Estimated by a model fitted to DFT

Crystal	Method	Remark	Work of separation [J/m2]
monoclinic zinc pyrovanadate (110) on trigonal MgO2H2(0001)	surrogate r2SCAN+rVV10	-	0.5
tetragonal Hf3Te2(001) on tetragonal Ba3TiS5(001)	surrogate r2SCAN+rVV10	this method failed a lab check: work of separation	0.45
cubic HoTl(110) on α-CdP2(110)	surrogate r2SCAN+rVV10	this method failed a lab check: work of separation	1.54
C2/c Cu6Sn5(001) on Fm-3m ScS(100)	surrogate r2SCAN+rVV10	-	1.1